Approximate values from a learned model for materials that may not exist (not first-principles results):

Within ML-r²SCAN, Ge and Pd on each other's sites in Pd21Ge8 [I41/a] (charge: 0) is found to have an energy to exchange two nearby atoms of 1.64 eV.
The Mn–Te antisite pair in Mn3Te8 [R-3, no. 148] (charge: 0) was studied in ML-r²SCAN+rVV10, where its energy to exchange two nearby atoms equals 1.93 eV.
Within ML-r²SCAN, the In–Pd antisite pair in Pd13In2 [P-1, no. 2] (charge: 0) is found to have an energy to exchange two nearby atoms of 0.32 eV.
Within ML-r²SCAN, Co and Hf on each other's sites in HfCoSi [Cm] (charge: 0) is found to have an energy to exchange two nearby atoms of 3.42 eV.
The Ge–In antisite pair in In2Ge [P3m1, no. 156] (charge: 0) was studied in ML-r²SCAN, where its energy to exchange two nearby atoms equals 0.50 eV.
Within ML-r²SCAN, Ti and Ga on each other's sites in Ti4GaGe [P-6] (charge: 0) is found to have an energy to exchange two nearby atoms of 2.10 eV.
La and Ge on each other's sites in KLaGe [Pnma] (charge: 0) was studied in ML-r²SCAN, where its energy to exchange two nearby atoms equals 3.42 eV.
Al and Ti on each other's sites in Ti3AlN [Pm-3m] (charge: 0) was studied in ML-r²SCAN, where its energy to exchange two nearby atoms equals 1.60 eV.
The Mg–Nb antisite pair in NbMg3 [Pmmn, no. 59] (charge: 0) was studied in ML-r²SCAN, where its energy to exchange two nearby atoms equals 0.86 eV.
Within ML-r²SCAN, Br and C on each other's sites in C14H15BrO3 [P21] (charge: 0) is found to have an energy to exchange two nearby atoms of 2.98 eV.
Within ML-r²SCAN, the La–Pt antisite pair in La4Co3Pt [Cmcm, no. 63] (charge: 0) is found to have an energy to exchange two nearby atoms of 2.69 eV.
The Mg–W antisite pair in Mg3WN4 [Pmn21, no. 31] (charge: 0) was studied in ML-r²SCAN, where its energy to exchange two nearby atoms equals 5.02 eV.
The Cu–Sc antisite pair in CuScSb2S6 [P-31c, no. 163] (charge: 0) was studied in ML-r²SCAN+rVV10, where its energy to exchange two nearby atoms equals 0.53 eV.
Ho and Ni on each other's sites in Ho2NiO4 [P4/ncc] (charge: 0) was studied in ML-r²SCAN, where its energy to exchange two nearby atoms equals 2.66 eV.
The Pd–Ga antisite pair in Pd3Ga [Cmcm, no. 63] (charge: 0) was studied in ML-r²SCAN, where its energy to exchange two nearby atoms equals 1.57 eV.
Se and Ag on each other's sites in KAgZnSe2 [Cmme] (charge: 0) was studied in ML-r²SCAN, where its energy to exchange two nearby atoms equals 2.42 eV.
Within ML-r²SCAN, the Cu–Mg antisite pair in CuMg2TeO6 [P21/c, no. 14] (charge: 0) is found to have an energy to exchange two nearby atoms of 0.66 eV.
Within ML-r²SCAN+rVV10, the Hg–Mg antisite pair in MgHgS2 [R3m, no. 160] (charge: 0) is found to have an energy to exchange two nearby atoms of -0.11 eV.
The Cu–Al antisite pair in DyCu2Al [P63/mmc, no. 194] (charge: 0) was studied in ML-r²SCAN, where its energy to exchange two nearby atoms equals 0.93 eV.
Within ML-r²SCAN, the Ba–In antisite pair in Ba3In(YO3)3 [R-3, no. 148] (charge: 0) is found to have an energy to exchange two nearby atoms of 2.38 eV.
Within ML-r²SCAN, Pd and Nb on each other's sites in PdNb3Te6 [P6322] (charge: 0) is found to have an energy to exchange two nearby atoms of 1.73 eV.
The Ga–Cs antisite pair in Cs3Ga3C16 [P6/mmm, no. 191] (charge: 0) was studied in ML-r²SCAN, where its energy to exchange two nearby atoms equals 5.22 eV.
Within ML-r²SCAN, the Al–Ni antisite pair in NiAl4P4S [R3m, no. 160] (charge: 0) is found to have an energy to exchange two nearby atoms of 0.85 eV.
The Fe–Cu antisite pair in FeCuBO4 [Pmm2, no. 25] (charge: 0) was studied in ML-r²SCAN, where its energy to exchange two nearby atoms equals 0.75 eV.